Estimated by a model fitted to DFT

Within ML-estimated r2SCAN+rVV10, CoPt(100) (P4/mmm) on a NaCl(100) (Fm-3m) substrate (remark: this method failed a lab check: work of separation) is found to have a work of separation of 0.64 J/m².

TaGe2(10-10) (P6_222) on a CuAlSe2(101) (I-42d) substrate was studied in ML-estimated r2SCAN+rVV10 (remark: this method failed a lab check: work of separation), where its work of separation equals 1.35 J/m².

FeCo(110) (Pm-3m) on a PdSi(111) (Pnma) substrate was studied in ML-estimated r2SCAN+rVV10, where its work of separation equals 3.93 J/m².

Within ML-estimated r2SCAN+rVV10, Pnna SnWO4(010) on Pcca BiGaO3(010) is found to have a work of separation of 1.24 J/m².

Within ML-estimated r2SCAN+rVV10, Pnma Ir2Si(100) on P63/mmc TiSe(10-10) is found to have a work of separation of 3.24 J/m².

Ti5Se4(110) (I4/m) on a GeO2(110) (P4_2/mnm) substrate was studied in ML-estimated r2SCAN+rVV10 (remark: this method failed a lab check: work of separation), where its work of separation equals 1.1 J/m².

Y4C5(110) (Pbam) on a Co2Si(100) (Pnma) substrate was studied in ML-estimated r2SCAN+rVV10, where its work of separation equals 3.42 J/m².

BAs(110) (F-43m) on a PbSe(100) (Fm-3m) substrate was studied in ML-estimated r2SCAN+rVV10, where its work of separation equals 0.39 J/m².

Within ML-estimated r2SCAN+rVV10, NbGa3(001) (I4/mmm) on a BaSiN2(010) (Cmce) substrate (remark: this method failed a lab check: work of separation) is found to have a work of separation of 0.57 J/m².

Within ML-estimated r2SCAN+rVV10, YScO3(110) (Pnma) on a ZnF2(101) (P4_2/mnm) substrate is found to have a work of separation of 1.81 J/m².

Within ML-estimated r2SCAN+rVV10, PbTiO3(100) (P4mm) on a KYS2(0001) (R-3m) substrate is found to have a work of separation of 0.49 J/m².

Within ML-estimated r2SCAN+rVV10, Pm-3n Mo3Ga(100) on Pm-3m RuAl(100) is found to have a work of separation of 5.93 J/m².

Ag(100) (Fm-3m) on a SrMg2As2(0001) (P-3m1) substrate was studied in ML-estimated r2SCAN+rVV10 (remark: this method failed a lab check: work of separation), where its work of separation equals 1.16 J/m².

BaTiO3(110) (P4mm) on a Mg2GeO4(110) (Fd-3m) substrate was studied in ML-estimated r2SCAN+rVV10, where its work of separation equals 2.9 J/m².

Within ML-estimated r2SCAN+rVV10, Th3N4(0001) (R-3m) on a GaGeTe(0001) (R-3m) substrate is found to have a work of separation of 0.59 J/m².

Within ML-estimated r2SCAN+rVV10, P6322 Ni3N(10-11) on Pnma PtSi(011) is found to have a work of separation of 3.88 J/m².

Ta2C(0001) (P-3m1) on a RbTmO2(10-11) (R-3m) substrate was studied in ML-estimated r2SCAN+rVV10 (remark: this method failed a lab check: work of separation), where its work of separation equals 0.84 J/m².

Within ML-estimated r2SCAN+rVV10, Fm-3m Ac(111) on Pm-3n V3Sn(111) is found to have a work of separation of 2.57 J/m².

HoTl(111) (Pm-3m) on a TaNi3(100) (Pmmn) substrate was studied in ML-estimated r2SCAN+rVV10, where its work of separation equals 3.11 J/m².

Within ML-estimated r2SCAN+rVV10, TaSe3(10-1) (P2_1/m) on a HoHg(111) (Pm-3m) substrate is found to have a work of separation of 2.38 J/m².

Within ML-estimated r2SCAN+rVV10, Fm-3m Ni(100) on Cmcm Fe3Al2Si4(010) is found to have a work of separation of 4.41 J/m².

Ta(100) (Im-3m) on a FeNi3(100) (Pm-3m) substrate was studied in ML-estimated r2SCAN+rVV10, where its work of separation equals 4.72 J/m².

Ba3V2O8(0001) (R-3m) on a NaBr(100) (Fm-3m) substrate was studied in ML-estimated r2SCAN+rVV10, where its work of separation equals 0.32 J/m².

Within ML-estimated r2SCAN+rVV10, Na3P(0001) (P6_3/mmc) on a SrCaGe(001) (Pnma) substrate is found to have a work of separation of 0.87 J/m².